## Zr15O29(TeO3) (P1)
ML-r2SCAN meta-GGA results
hole mass: 7.0 m_e

## LiPdGeO4 (Imma)
ML-r2SCAN meta-GGA results
hole mass: 2.65 m_e

## TlZnAgGeCl3F5 (Cmcm)
ML-r2SCAN meta-GGA results
hole mass: 2.97 m_e

## AcHI2 (R3m)
ML-r2SCAN+rVV10 results
hole mass: 1.78 m_e

## Fr2ThOI5 (I4mm)
ML-r2SCAN+U results
hole mass: 1.48 m_e

## Li2CaCeTe4 (P2/m)
ML-r2SCAN meta-GGA results
hole mass: 1.06 m_e

## HgCoF5 (C2/c)
ML-r2SCAN+U results
hole mass: 3.3 m_e

## Ag2H3C6O4SCl (P2_1/c)
ML-r2SCAN meta-GGA results
hole mass: 3.4 m_e

## Ge5(TeO3)2(TeO4)(OH)4·2H2O (P21/m)
ML-r2SCAN+U results
hole mass: 5.7 m_e

## FeSnF5 (C2/c)
ML-r2SCAN meta-GGA results
hole mass: 1.69 m_e

## ordered Ra2BaHf2.5Ti0.5O9 (P-1)
ML-r2SCAN meta-GGA results
hole mass: 2.63 m_e

## CsCr3O8 (C2/m)
ML-r2SCAN+U results
hole mass: 14.0 m_e